Formula, Space group, System, Functional, Remark, Result
monoclinic AgCaS₃Y, "P2₁/m, monoclinic", "Dy substituting for Ca (Dy_Ca), growth conditions most conducive to defect formation", ML-r²SCAN with HSE06 band edges, further charges may be stable, midgap formation energy 0.37 eV
monoclinic Cu₂Se₃Ti, "C2/m, monoclinic", "Cr substituting for Cu (Cr_Cu), growth conditions most conducive to defect formation", ML-r²SCAN with HSE06 band edges, further charges may be stable, midgap formation energy 0.90 eV
amorphous Zr₁₁.₁Si₁₀.₈Ti₉.₁Y₂.₇O₆₆.₂, -, -, ML-r²SCAN with HSE06's shift, a learned potential made the glass; this method failed a lab check, predicted Eg (Tauc) 4.50 eV
cubic BaMg₂Pt, "Pm3̄m, cubic", -, ML-DFT-r2SCAN, -, predicted electronic band gap 0.00 eV